Values estimated by a neural network for possibly hypothetical materials (not simulated directly):

Crystal  Symmetry  System  Functional  Remark  Result
Cr-Nb-Al compound CrNbAl4  I41md  -  ML-r2SCAN+U  -  G 87 GPa
amorphous Ge17Se42Te41  -  -  ML-DFT-HSE06  a learned potential made the glass  estimated bandgap energy with band tails omitted 1.7 eV
Ca2La2Ag2Se3S3  P21  Eu atom occupying a La lattice site  ML-r2SCAN+rVV10 with HSE06 band edges  further charges may be stable  acceptor ionization energy (-/0) 0.8 eV
Y3CuO6 (yttrium copper oxide)  P-1  -  ML-DFT-HSE06  -  static relative permittivity 15
SrWO4 (strontium tungsten oxide)  I41/a  Cl atom occupying an O lattice site  ML-DFT-HSE06  further charges may be stable  charge-state transition level (0/+) referenced to the VBM 3.9 eV
NiAl(111)/YPO4(110) interface  -  -  ML-r2SCAN+rVV10 with HSE06 band edges  this method failed a lab check  n-type Schottky barrier height 2.6 eV
Ga  P63/mmc  Cu in dilute solid solution  ML-DFT-r2SCAN  -  enthalpy of solution from the pure element 0.3 eV
GeZn(CO3)F2  P63/m  vacant F site  ML-DD-RSH-CAM  further charges may be stable  acceptor ionization energy (-/0) 6.3 eV